Surrogate-model predictions

interface between Y(0001) and WSi<sub>2</sub>(001); ML-r2SCAN+rVV10 (remark: this method has passed no lab check, and failed one on pairs that react); interface separation energy 3.9 J/m2
Fm-3m Pb(110) on P63/mmc Co(10-11); ML-r2SCAN+rVV10; work of separation per unit area 2.3 J/m2
rhombohedral RbLaS2(10-11)/tetragonal PrOBr(001) junction; ML-r2SCAN+rVV10; work of separation per unit area 0.2 J/m2
Pm-3m YMg(100) on Pm-3m ErMg(100); ML-r2SCAN+rVV10; work of separation per unit area 2.5 J/m2